Machine-learning estimates, not calculations

| compound | case | theory | long-range migration barrier [eV] |
|---|---|---|---|
| SiC | substitutional S on the C sublattice diffusing with a C vacancy in the -2 charge state, 4H | surrogate r2SCAN | 3.81 |